Machine-learning estimates, not calculations

[ML-predicted hybrid DFT (HSE06)] monoclinic HfO2 (P21/c), Ta on Hf's site next to Te on O's site: pair binding energy for neutral pair from neutral constituents (energy cost of separating the pair) = 0.58 eV
[ML-hybrid DFT (HSE06)] MgO (Fm-3m), O on Mg's site next to Sc on Mg's site: pair binding energy for O_{Mg}⁻² + Sc_{Mg}⁺¹ ⇌ (O_{Mg}–Sc_{Mg})⁻¹ (energy cost of separating the pair) = 1.6 eV
[ML-predicted hybrid DFT (HSE06)] monoclinic ZrO2 (P21/c), Mn on Zr's site next to Se on O's site: pair binding energy for Fermi level at the host's own trapped hole's level (energy cost of separating the pair) = -0.05 eV
[surrogate hybrid DFT (HSE06)] InGaZnO4 (P2/m), Sr-Co pair (Sr_{Ga}–Co_{i}), an ordered alloy: pair binding energy for Sr_{Ga}⁻¹ + Co_{i}⁺² ⇌ (Sr_{Ga}–Co_{i})⁺¹ (energy cost of separating the pair) = 0.96 eV
[ML-predicted hybrid DFT (HSE06)] HfZrO4 (Pc), Re-vacancy pair (Re_{Hf}–V_{Hf}), an ordered alloy: pair binding energy for Re_{Hf}⁺³ + V_{Hf}⁻¹ ⇌ (Re_{Hf}–V_{Hf})⁺² (energy cost of separating the pair) = 0.86 eV
[ML-hybrid DFT (HSE06)] rutile TiO2 (P42/mnm), B on Ti's site next to Sn on Ti's site: pair binding energy for B_{Ti}⁻¹ + Sn_{Ti}⁰ ⇌ (B_{Ti}–Sn_{Ti})⁻¹ (energy cost of separating the pair) = 0.06 eV
[ML-hybrid DFT (HSE06)] hafnon (HfSiO4), Mn-Sc pair (Mn_{Si}–Sc_{Si}): pair binding energy for Mn_{Si}⁻¹ + Sc_{Si}⁻¹ ⇌ (Mn_{Si}–Sc_{Si})⁻² (energy cost of separating the pair) = -0.17 eV
[ML-predicted hybrid DFT (HSE06)] 4H-SiC, F-Na pair (F_{i}–Na_{i}): pair binding energy for E_F at midgap (energy cost of separating the pair) = 0.86 eV